A fitted model's guesses for possibly hypothetical materials

[ML-HSE06] GaO6TaZr in P321, Zr on the Ta site (Zr(Ta)) (remark: further charges may be stable): (+/0) charge transition level above the VBM = 0.42 eV
[ML-r²SCAN] GaIr3Y4 in R-3m: shear modulus μ = 40.5 GPa
[ML-r²SCAN] amorphous Si0.61Al0.23Y0.16O1.805 (remark: a learned potential made the glass): formation energy = -3.10 eV/atom
[ML-r²SCAN] MgMoO4 in Cmcm: valence-band hole effective mass = 2.41 m_e
[ML-r²SCAN] Ba3In on top of a-ZrO2 (remark: a learned potential made the glass; this method failed a lab check): gate electrode EWF = 3.52 eV
[ML-DD-RSH-CAM] O3Sr2Zn in Pnma, substitutional Li on the Zn site (Li(Zn)) (remark: further charges may be stable): (0/−) charge transition level above the VBM = 1.84 eV
[ML-r²SCAN] F2GeTb2(0001) in P-3m1 (remark: 4f levels left out): valence band maximum below the vacuum level = 3.12 eV
[ML-r2SCAN+rVV10 with HSE06 band edges] BaLa6Ni2Se15Sn2 in P-1, substitutional Zr on the La site (Zr(La)) (remark: further charges may be stable): (+/0) charge transition level above the VBM = 1.32 eV
[ML-r2SCAN+rVV10] bilayer of CoTe2 (remark: this method failed a lab check): reversible work of separation per unit interface area = 0.786 J/m²
[ML-r2SCANh] BaMn3S4 in Pa-3: static k value = 12.4
[ML-r2SCAN+rVV10] bismuth oxychloride monolayer/molybdenum(110): unrelaxed W_sep = 0.89 J/m²
[ML-r²SCAN] HgSnYb in P63mc, paired Hg-on-Sn and Sn-on-Hg antisites, charge: 0: energy required to interchange two atoms on nearby lattice sites = 0.48 eV
[ML-r2SCAN+rVV10] Sb3Se4(111) in Fd-3m: WF = 4.34 eV
[ML-r²SCAN] GaPdPtSi in Pmn21: incompressibility = 161 GPa
[ML-DD-r2SCANH with spin-orbit coupling] Bi2O9ScY3 in P1: predicted electronic band gap = 4.53 eV
[ML-r²SCAN] HfMgY2 in R-3m: plasma energy = 2.54 eV
[an ML model of the study of a defect (r2SCAN, against HSE06's band edges)] WMoO6 in Amm2, Nb on W's site (remark: further charges may be stable): E_form (mid-gap Fermi level, growth conditions favoring the defect) = 1.46 eV
[ML-r²SCAN] amorphous Si0.51Ca0.33Hf0.16O1.67 (remark: a learned potential made the glass): zero-frequency dielectric constant = 8.8
[ML-r²SCAN] NaO27Pt4Re4W3(100) in P21: WF = 5.98 eV
[ML-r²SCAN] SnGeO3 in R-3: shear modulus μ = 27.3 GPa
[ML-r²SCAN] Nb2Ni9Pd in P4/mmm: plasma energy = 2.49 eV
[ML-r²SCAN] MgS2Zn in Pmc21, at T = 300 K: monoisotopic lattice thermal conductivity = 15.7 W/(m K)
[ML-r2SCAN+rVV10] bilayer of Zr2PTe2 (remark: this method failed a lab check): reversible work of separation per unit interface area = 0.361 J/m²
[ML-HSE06] C9H9N3O4 in P-1: predicted electronic band gap = 3.01 eV